Machine-learning estimates, not calculations

compound & method & remark & work of separation [J/m²] \\
\hline
cubic PrH2 (111)/hexagonal Hf5Al3N (0001) interface & estimated r²SCAN+rVV10 & - & 2.1 \\
Cu3Au-type VIr3 (110)/tetragonal NbPd3 (001) interface & estimated r²SCAN+rVV10 & - & 5.8 \\
cubic LaH2 (111)/body-centered cubic W (111) interface & estimated r²SCAN+rVV10 & - & 2.5 \\
β-DyH2 (111)/cubic InSb (111)B interface & estimated r²SCAN+rVV10 & this method failed a lab check: work of separation & 1.2 \\
Pb(111) on ScPO4(100) (zircon structure) & estimated r²SCAN+rVV10 & this method failed a lab check: a work of adhesion's change between two substrates & 0.4 \\
Hf(0001) on B-ended VB2(0001) (aluminium diboride structure) & estimated r²SCAN+rVV10 & this method has passed no lab check, and failed one on pairs that react & 7.3 \\
Fm-3m Ag(100) on I-42d AgAlS2(101) & estimated r²SCAN+rVV10 & this method failed a lab check: work of separation & 1.2 \\
cubic SrTl (111)/hexagonal WN (10-12) interface & estimated r²SCAN+rVV10 & - & 2.4 \\
cubic ZrRu (100)/orthorhombic WTe2 (001) interface & estimated r²SCAN+rVV10 & - & 1.8 \\
TiSi-ended Ti5Si3 (10−11)/Cu3Au (111) interface & estimated r²SCAN+rVV10 & this method has passed no lab check, and failed one on pairs that react & 3.1 \\
Sc(0001) on MgWO4(010) (wolframite structure) & estimated r²SCAN+rVV10 & this method failed a lab check: a work of adhesion's change between two substrates & 2.8 \\
C54-structured TiSi2 (111)/Pd (001) interface & estimated r²SCAN+rVV10 & this method has passed no lab check, and failed one on pairs that react & 4.3 \\